Crystal & Theory & Interfacial energy σ [J/m²] \\
\hline
AlGaAs2(001)/ScRh interface & ML-DFT-r2SCAN & 0.57 \\
Si(001)/HfSn interface & ML-DFT-r2SCAN & 0.52 \\
GaN(0001)/ZrCo2 interface & ML-DFT-r2SCAN & 0.29 \\
CdSe(10-10)/LaIr5 interface & ML-DFT-r2SCAN & -0.60 \\
CdZnTe2(001)/YCu2 interface & ML-DFT-r2SCAN & -0.64 \\
In2AsP(001)/Ta interface & ML-DFT-r2SCAN & -0.24 \\
VN on InAs(001) & ML-DFT-r2SCAN & 0.88 \\
α-Ga2O3(0001)/PtCoO2 interface & ML-DFT-r2SCAN & 0.02 \\
VPt2 on ZnO(000-1) & ML-DFT-r2SCAN & 0.83 \\
GaP(001)/YIr2 interface & ML-DFT-r2SCAN & 0.31 \\
CdSe(0001)/PdH interface & ML-DFT-r2SCAN & 0.29 \\
CdS(000-1)/YIn3 interface & ML-DFT-r2SCAN & -0.84 \\
diamond(110)/Ca3Au interface & ML-DFT-r2SCAN & 3.75 \\
ZnSe(001)/VNi2Ga interface & ML-DFT-r2SCAN & 0.78 \\
H-terminated diamond(001)/YS interface & ML-DFT-r2SCAN & 0.85 \\
6H-SiC(0001)/TaSi2 interface & ML-DFT-r2SCAN & 2.59 \\
GaN(000-1)/YAg interface & ML-DFT-r2SCAN & 0.22 \\
YSe on diamond(110) & ML-DFT-r2SCAN & 3.89 \\
PtSi on diamond(001) & ML-DFT-r2SCAN & 3.87 \\
La4Rh3 on 6H-SiC(000-1) & ML-DFT-r2SCAN & 1.32 \\
Ge(001)/TiRu interface & ML-DFT-r2SCAN & 1.19 \\
NiSi2 on β-Ga2O3(-201) & ML-DFT-r2SCAN & -0.34 \\
Rh on Ga2AsP(110) & ML-DFT-r2SCAN & -0.69 \\
InP(110)/La interface & ML-DFT-r2SCAN & -3.82 \\
6H-SiC(000-1)/CoSi interface & ML-DFT-r2SCAN & 2.14 \\
Y2C on F-terminated diamond(110) & ML-DFT-r2SCAN & -5.53 \\
Ge(001)/Pd5In3 interface & ML-DFT-r2SCAN & 0.61 \\
GaN(000-1)/ZrAs interface & ML-DFT-r2SCAN & 0.46 \\
MoNi4 on InAs(001) & ML-DFT-r2SCAN & 0.74 \\
Si(110)/YCu2 interface & ML-DFT-r2SCAN & -0.17 \\
O-terminated diamond(001)/LaC2 interface & ML-DFT-r2SCAN & -3.92 \\
CdSe(000-1)/Ni2Ga3 interface & ML-DFT-r2SCAN & 0.97 \\